Wherever a method is named below, the value is a machine-learned estimate of what it would give, not a calculation or measurement. Some random noise has been added.

For reference, the surrogate r2SCAN segregation energy (energy change on moving the dopant from inside the semiconductor to its most stable interface site) for a single Cu interstitial at the interface of Ag on Si(110) (remark: an idealized interface) is about -1.5 eV.
Here the stepwise interstitial binding energy for the complex formed when interstitial C joins a single ZnV defect in Si (remark: all defects neutral) is given by surrogate HSE06 as 5.90 eV.
Surrogate HSE06 predicts the defect-pair binding energy (all species neutral, positive for attraction) for monolayer WS2 containing an added N atom on top of the layer and an added Mn atom on top of the layer as nearest neighbours to be 3.7 eV.
Surrogate r2SCAN | an extra B atom between lattice sites at the junction of ZrMo2 (relaxed from COD 1522745) and SiGe(110) (remark: an idealized interface) | segregation energy (dopant energy at the best interface site minus that inside the semiconductor) | -3.5 eV
At the surrogate HSE06 level, the binding energy (drop in energy from two distant neutral defects to one neutral pair) for substitutional Cl on the S site in the first coordination shell of a single Cr atom replacing W in bulk 2H-WS2 is about 1.5 eV.
As for Al at a site normally held by Si sitting between the NiAl film and the Si(110) surface (remark: an idealized interface), the interface segregation energy (lowest-energy interface site minus semiconductor bulk site) with surrogate r2SCAN comes out at -1.3 eV.
For the nearest-neighbour configuration of Au substituting for Si and O substituting for Ge in SiGe (F-43m), surrogate HSE06 gives the neutral-state binding energy as 1.7 eV.
Property: defect-pair binding energy (all species neutral, positive for attraction); system: SiC (P63mc) with the Fe_Si substitutional defect sitting right next to an interstitial Pd atom; surrogate HSE06 value: about 4.1 eV.
Surrogate r2SCAN relaxed work of separation for the Ca(111)/Al-ended Ti2AlC(0001) (211 MAX structure) interface after the addition of 6.2e14 atoms/cm² of Mg (remark: not checked against measurements): 1.13 J/m2.
Within the surrogate HSE06 approximation, the pair binding energy (neutral charge states, negative if unbound) for a pair of adjacent defects in silicon comprising interstitial C and Sc on a host lattice site takes the value about 2.64 eV.
